Machine-learning estimates, not calculations

CaF2 (110) with an InGaP2 (100) [zincblende (110)] overlayer by ML-estimated r²SCAN+rVV10 => interfacial work of separation 0.82 J/m²
I4/mmm NbGa3(001) on Pm-3n Nb3Pt(100) by ML-estimated r²SCAN+rVV10 => interfacial work of separation 4.19 J/m²
Li3As (10-10) with a PtIn2 (111) overlayer by ML-estimated r²SCAN+rVV10 (remark: this method failed a lab check: work of separation) => interfacial work of separation 1.14 J/m²
Ti3B4 (001) with a CuAu3 (110) overlayer by ML-estimated r²SCAN+rVV10 => interfacial work of separation 3.77 J/m²
Ir (111)/tetragonal zirconia-type ZrO2 (001) by ML-estimated r²SCAN+rVV10 (remark: this method failed a lab check: a work of adhesion's change between two substrates) => interfacial work of separation 1.44 J/m²
BeO (0001)A with a PrPt2 (111) overlayer by ML-estimated r²SCAN+rVV10 (remark: this method failed a lab check: work of separation) => interfacial work of separation 2.44 J/m²
tetragonal ZrO2 (001) with a NbIr3 (100) overlayer by ML-estimated r²SCAN+rVV10 (remark: this method failed a lab check: work of separation) => interfacial work of separation 2.68 J/m²
P-62m TaN(10-10) on P4/nmm CaHBr(001) by ML-estimated r²SCAN+rVV10 (remark: this method failed a lab check: work of separation) => interfacial work of separation 0.44 J/m²
P-3m1 Co2AlSi2(01-11) on Pnma NdScO3(101) by ML-estimated r²SCAN+rVV10 (remark: this method failed a lab check: work of separation) => interfacial work of separation 1.58 J/m²
ε-GaSe (0001) with a ZrTe3 (001) overlayer by ML-estimated r²SCAN+rVV10 (remark: this method failed a lab check: work of separation) => interfacial work of separation 0.22 J/m²
YMg (100) with a TiW (110) [bcc (110)] overlayer by ML-estimated r²SCAN+rVV10 => interfacial work of separation 2.71 J/m²
ZrW2 (111) with a Pt3Si (110) overlayer by ML-estimated r²SCAN+rVV10 => interfacial work of separation 5.72 J/m²